ML-r²SCAN+rVV10 shifted to the HSE06 gap gives GeBr4 (I-43m) an estimated energy difference ΔE (absorption onset minus band gap) of 0.119 eV.
ML-r²SCAN+rVV10 shifted to the HSE06 gap gives GaMgLa3Te7 (P63) an estimated energy difference ΔE (absorption onset minus band gap) of 0.335 eV.
ML-r²SCAN shifted to the HSE06 gap predicts that Os4HfTl4O16 (I41/a) has an estimated energy difference ΔE (absorption onset minus band gap) of 0.201 eV.
ML-r²SCAN shifted to the HSE06 gap gives NbCsC2Cl7O8 (P-1) an estimated energy difference ΔE (absorption onset minus band gap) of 0.067 eV.